Q: What does ML-r2SCAN+rVV10 give for a cubic Pd(111)/tetragonal SnO₂(100) stack (remark: this method failed a lab check)?
A: The work of separation is 1.48 J/m².

Task: estimate the ML-r2SCAN+rVV10 result for a tetragonal TiAl₃(112)/cubic GaAs(110) stack (remark: this method failed a lab check).
Answer: work of separation 1.51 J/m²

Q: What does ML-r2SCAN+rVV10 give for R-3m Ba3As2O8(01-12) on Pnma NiSi(111) (remark: this method failed a lab check)?
A: The work of separation is 1.27 J/m².

Q: What does ML-r2SCAN+rVV10 give for a tetragonal Nb₄O₅(101)/monoclinic As₂Te₃(100) stack (remark: this method failed a lab check)?
A: The work of separation is 1.45 J/m².

Q: What does ML-r2SCAN+rVV10 give for an orthorhombic ZrGe(110)/cubic CoSb₃(110) stack (remark: this method failed a lab check)?
A: The work of separation is 2.05 J/m².

Q: What does ML-r2SCAN+rVV10 give for a cubic RbH(110)/cubic BAs(111)B stack (remark: this method failed a lab check)?
A: The work of separation is 1.06 J/m².

Task: estimate the ML-r2SCAN+rVV10 result for a tetragonal NbGa₃(101)/trigonal SiO₂(101̄0) stack (remark: this method failed a lab check).
Answer: work of separation 2.43 J/m²

Task: estimate the ML-r2SCAN+rVV10 result for Pm-3m BaNbO3(100) on P63/mmc PdTe(10-10), fit 2 (remark: this method failed a lab check).
Answer: work of separation 1.30 J/m²

Task: estimate the ML-r2SCAN+rVV10 result for a monoclinic ScTaO₄(110)/orthorhombic TiB(101) stack, coincidence cell 3 (remark: this method failed a lab check).
Answer: work of separation 2.70 J/m²

Task: estimate the ML-r2SCAN+rVV10 result for a W(110) [Im3̄m]/cubic InP(110) stack (remark: this method failed a lab check).
Answer: work of separation 2.85 J/m²

Q: What does ML-r2SCAN+rVV10 give for an orthorhombic HfGeTe₄(010)/cubic CdS(110) stack (remark: this method failed a lab check)?
A: The work of separation is 0.26 J/m².

Task: estimate the ML-r2SCAN+rVV10 result for a cubic TmAu(110)/hexagonal BN(0001) stack (remark: this method failed a lab check).
Answer: work of separation 0.40 J/m²